Surrogate-model predictions

Task: estimate the estimated HSE06 result for one F atom in an interstitial position paired with the Mn interstitial at nearest-neighbour distance in monoclinic HfO2 (remark: shallow levels aren't counted).
Answer: transition level above valence band (-1/-2) 4.61 eV

Task: estimate the estimated HSE06 result for a nearest-neighbor pair of a Re atom occupying a Ga site and As in place of one Ga atom in zinc-blende GaAs [F-43m] (remark: shallow levels aren't counted).
Answer: transition level above valence band (+1/0) 0.79 eV

Task: estimate the ML-predicted HSE06 result for a single O interstitial as a nearest neighbour of O substituting for In in c-In2O3 (remark: shallow levels aren't counted).
Answer: energy of the 0/-1 transition above the valence band top 1.91 eV

Q: What does surrogate HSE06 give for B on Si's site next to interstitial Ge in zinc-blende SiGe (an ordered alloy) (remark: shallow levels aren't counted)?
A: The +1/-1 thermodynamic level (from VBM) is 0.85 eV.

Task: estimate the ML-HSE06 result for a complex of C occupying one Al site and the F_O substitutional defect at nearest-neighbour separation in theta-Al2O3 (remark: shallow levels aren't counted).
Answer: 0/-2 level, VBM-referenced 5.38 eV

Q: What does surrogate HSE06 give for a single F interstitial next to a single Be atom replacing Ga in β-Ga2O3 (remark: shallow levels aren't counted)?
A: The transition level above valence band (0/-1) is 1.57 eV.

Q: What does surrogate HSE06 give for the 1NN complex of Ti on the In sublattice with Ca occupying one In site in zinc-blende InP [F-43m] (remark: shallow levels aren't counted)?
A: The 0/-1 level relative to the VBM is 1.35 eV.

Task: estimate the ML-estimated hybrid DFT (HSE06) result for the complex formed by a F interstitial and a vanadium interstitial in cubic CaF2 [Fm-3m, cubic] (remark: shallow levels aren't counted).
Answer: ε(1+/0) − E_v 5.9 eV